Output of a DFT surrogate for known or invented materials:

BiBaAsSe4 (C2/m, no. 12) / ML-r2SCAN with spin–orbit coupling / SOC-induced conduction-band spin splitting 0.0 meV
RaSiSeO6 (P-31c, no. 163) / ML-r2SCAN with spin–orbit coupling / SOC-induced conduction-band spin splitting 0.0 meV
zinc fluoride ZnF2 (P42/mnm, no. 136) / ML-r2SCAN with spin–orbit coupling / SOC-induced conduction-band spin splitting 0.0 meV
RhS2H (R3m, no. 160) / ML-r2SCAN with spin–orbit coupling / SOC-induced conduction-band spin splitting 10.3 meV